Estimates, from a fitted model

Columns: ML-estimated a-axis length [Å]; ML-estimated formation enthalpy [eV atom⁻¹]; ML-estimated bulk modulus B [GPa]
Lu2Br0.1S0.9O2 [No. 164] is 3.890 -3.56 130
TaHfTiNbCrC5 [No. 225] is 4.941 -0.74 270
InAgTe2O8 [No. 164] is 7.20 -1.17 100
Sc1.41Ta0.59N1.96O0.04 [No. 194] is 3.333 -1.97 240
Cd0.4Mn0.6Se [No. 186] is 4.523 -0.77 51
CaFe3O [Pm-3m] is 4.028 -0.89 120
Ti0.79W0.21 [No. 191] is 5.643 -0.03 130
K2LiScCl6 [No. 166] is 8.11 -2.35 22
CeCd3 [Pm-3m] is 5.580 -0.31 57
Al3Rb [No. 221] is 5.731 -0.07 34
RbCu3Te2 [No. 164] is 4.554 -0.42 32
Ba3Tm2Zn5O11 [F-43m] is 9.28 -2.67 110
Ag3P [P63/mmc] is 4.699 0.02 80
TmZnAsO [R-3m] is 3.885 -2.01 100
InNi2.88Co0.12 [No. 221] is 4.249 -0.12 160
ErPPd [P63/mmc] is 4.720 -1.35 120
Zr2PtO [P63/mmc] is 4.021 -1.95 200
Ti0.2Hf0.8O2 [P42/mnm] is 4.651 -3.66 190
ScF [Pm-3m] is 3.838 -2.81 80
BaFe2As0.94P1.06 [No. 139] is 3.933 -0.77 76
Ba5Dy8Zn4S21 [I4/m] is 8.94 -2.13 63
Li2.4As0.6Se0.6 [No. 225] is 5.122 -1.06 34
Pb2PGe2 [No. 194] is 4.993 -0.02 48
Gd1.29La0.71Pt7 [No. 194] is 5.281 -0.81 190
Zr3Si5 [No. 191] is 5.034 -0.79 140
Pr0.8Tb0.2 [No. 194] is 4.171 -0.07 32
Ge2Bi2Te2Ga3 [No. 166] is 4.413 -0.29 37
NbAsN4 [P42/mnm] is 6.185 -0.14 90
RbHf3Br7 [No. 163] is 9.01 -1.55 22
Fe0.95Co0.05 [Fm-3m] is 5.039 0.01 160
Mg5Ni2 [No. 194] is 6.70 -0.11 60
Ca3NaNbS6 [R-3c] is 10.77 -1.82 48